Q: What does ML-r2SCAN+rVV10 give for P42/mnm RuIn3(001) on I41/a SrMoO4(001) (remark: this method failed a lab check)?
A: The work of separation (WoS) is 0.6 J/m2.

Task: estimate the ML-r2SCAN+rVV10 result for orthorhombic BaAg2(011)/monoclinic CaTiSiO5(100) (remark: this method failed a lab check).
Answer: work of separation (WoS) 0.9 J/m2